Ba15Cu8SnO24 (C2, #5)
functional: ML-r2SCAN+U
heat of formation: -2.18 eV atom⁻¹

Ba2IrGe (10-1) (P21/m, #11)
functional: ML-DFT-r2SCAN
vacuum work function: 1.93 eV

amorphous 37Ta2O5-41.1TiO2-21.9HfO2 (mol%)
functional: ML-r2SCAN+rVV10
remark: a learned potential made the glass
energy of formation from the elements: -3.20 eV atom⁻¹

tetragonal TaTe4(100) deposited on orthorhombic NiSi(001)
functional: ML-r2SCAN+rVV10
remark: this method failed a lab check
ideal work of separation: 1.07 J/m^2

YRhO3 (R-3, #148), at 300 kelvin
functional: ML-DFT-r2SCAN
lattice thermal conductivity without isotope scattering: 12.2 W/m-K

Si(001)/Y5Sn3 interface, with interfacial N
functional: ML-DFT-r2SCAN
specific interfacial energy: -0.34 J/m^2

CaHf2Pt2 (110) (I4/mmm, #139)
functional: ML-DFT-r2SCAN
surface energy γ: 1.41 J/m^2

MnGeF4 (C2/c, #15)
functional: ML-r2SCAN+rVV10
remark: without LO-TO splitting
maximum zone-center phonon frequency (no LO-TO splitting): 496 1/cm

CuPd(110) coating on La-terminated La2SiO5(010)
functional: ML-r2SCAN+rVV10 with HSE06 band edges
Schottky barrier Φn: 2.89 eV

La12Pd5Au (Immm, #71)
functional: ML-DFT-r2SCAN
heat of formation: -0.55 eV atom⁻¹

CsAgTeS2O (P21/m, #11)
functional: ML-DFT-HSE06
estimated band gap Eg: 2.81 eV

amorphous Al0.9Y0.1O0.797N0.468
functional: ML-r2SCAN+rVV10
remark: a learned potential made the glass
energy of formation from the elements: -2.53 eV atom⁻¹

Rb3Hg2F7 (001) (I4/mmm, #139), from the bulk band edges
functional: ML-DFT-r2SCAN
ionization potential: 5.14 eV

Immm CsS(101) on Fm-3m SrO(100)
functional: ML-r2SCAN+rVV10 with HSE06 band edges
valence band offset ΔEv (positive if lower in the substrate): 0.51 eV

Mo3C2 (001) (Cmcm, #63)
functional: ML-r2SCAN+rVV10
vacuum work function: 4.24 eV

amorphous 25.8Al2O3-46.5SiO2-27.7MgO (mol%)
functional: ML-DFT-r2SCAN
remark: a learned potential made the glass
zero-frequency dielectric constant: 6.85

Y2InP (10-10) (P63/mcm, #193)
functional: ML-DFT-r2SCAN
surface energy γ: 0.88 J/m^2

Sc6NiSb (I4/mmm, #139)
functional: ML-DFT-r2SCAN
bulk modulus: 69 GPa

orthorhombic CuSbS2(001) deposited on cubic Cu3VSe4(100)
functional: ML-r2SCAN+rVV10
remark: this method failed a lab check
ideal work of separation: 0.68 J/m^2

ordered In0.5Ga0.5Sb (110) (I-42d, #122)
functional: ML-DFT-r2SCAN
ionization potential: 4.72 eV

NaLa7Ni8O16(O2)8 (P-1)
functional: ML-r2SCAN+U+rVV10
shear modulus: 41.1 GPa

Au2HfSn (I4/mmm), (112) surface
functional: an ML model of the study of adsorption in HSE06 (starting from r2SCAN's structures)
hydrogen adsorption energy calculated with the HSE06 hybrid functional: -0.19 eV

tetragonal AlGaAs2(100) [zincblende (110)] contacted by cubic VH2(111)
functional: ML-r2SCAN+rVV10 with HSE06 band edges
remark: this method failed a lab check
Schottky barrier Φn: 0.76 eV

amorphous W11Hf89
functional: ML-r2SCAN+rVV10
remark: a learned potential made the glass
energy of formation from the elements: 0.16 eV atom⁻¹

EuGd2Te4 (Pnma)
functional: ML-r2SCAN+rVV10
remark: without LO-TO splitting
maximum zone-center phonon frequency (no LO-TO splitting): 159 1/cm

SnSi2O6 (110) (C2/m, #12)
functional: ML-DFT-r2SCAN
ionization potential: 7.84 eV

LaGaSi5W2C3 (R3m, #160)
functional: ML-DFT-r2SCAN
shear modulus: 114 GPa

Sr3BiP5S3 (C2, #5)
functional: ML-r2SCAN+rVV10
bulk modulus: 42.9 GPa

Tl2TcBr2Cl4 (C2/m)
functional: ML-r2SCAN+rVV10
heat of formation: -1.07 eV atom⁻¹

KErSe2S6 (P21), (001) surface
functional: ML-DFT-r2SCAN
surface energy γ: 0.15 J/m^2

Bi4P2Pb3S4O14 (001) (P-1, #2)
functional: an ML model of the study of adsorption in HSE06+D4 (starting from r2SCAN's structures)
S* adsorption energy ΔE_ads (hybrid DFT, HSE06+D4): 0.55 eV

Sb(0001) coating on YTaO4(010)
functional: ML-r2SCAN+rVV10 with HSE06 band edges
Schottky barrier Φn: 1.52 eV